According to ML-r²SCAN+U, Cr3Sb(AsO4)4 (Pm) has an estimated dE_g/d ln V of 0.61 eV.

At the ML-r²SCAN+U level, Ta3Mn3CoOsO14 (C2/m, No. 12) shows an estimated dE_g/d ln V of 2.75 eV.

According to ML-r2SCAN, Y2ScInO6 (R3) has an estimated dE_g/d ln V of -5.72 eV.

At the ML-r2SCAN level, EuHP4O12 (P-1) shows an estimated dE_g/d ln V of -1.34 eV.

At the ML-r²SCAN+rVV10 level, C2H7O8PBa (P2_1/c, No. 14) shows an estimated dE_g/d ln V of 0.03 eV.

According to ML-r2SCAN, Cs4Li2TiGe4O13 (P-31c, No. 163) has an estimated dE_g/d ln V of -2.06 eV.

According to ML-r2SCAN, NaCaYCdF8 (I-4m2, No. 119) has an estimated dE_g/d ln V of -4.21 eV.

At the ML-r2SCAN level, GaGdWO6 (P4_2nm, No. 102) shows an estimated dE_g/d ln V of -0.81 eV.

At the ML-r²SCAN+U level, CoSO4 (Pnma) shows an estimated dE_g/d ln V of 0.69 eV.

According to ML-r²SCAN+U, SrPd2F6 (P-31m) has an estimated dE_g/d ln V of 0.08 eV.

At the ML-r²SCAN+rVV10 level, SrTeS3 (Pna2_1, No. 33) shows an estimated dE_g/d ln V of 5.39 eV.

According to ML-r2SCAN, Na5WSbSe2S6 (Pm) has an estimated dE_g/d ln V of 0.59 eV.

At the ML-r2SCAN level, GeAl2(SeS3)4 (Pc, No. 7) shows an estimated dE_g/d ln V of 0.23 eV.

According to ML-r²SCAN+U+rVV10, Rb3VPb6 (C2/c, No. 15) has an estimated dE_g/d ln V of 0.99 eV.

According to ML-r2SCAN, ZnY2(CO3)4 (Pc) has an estimated dE_g/d ln V of -1.94 eV.

At the ML-r2SCAN level, Zn3MnSe4 (I-42m, No. 121) shows an estimated dE_g/d ln V of -3.63 eV.